Estimates, from a fitted model

The ML-estimated lattice constant c of KIn9Ni1.9Ir0.1 (P6/mmm, No. 191) is generally given as 6.15 Å.
The ML-estimated lattice constant c of Ba3SrY2Sb2O12 (R3, No. 146) is generally given as 11.42 Å.
The ML-estimated lattice constant c of HoCu7Ga5 (I4/mmm, No. 139) is generally given as 9.17 Å.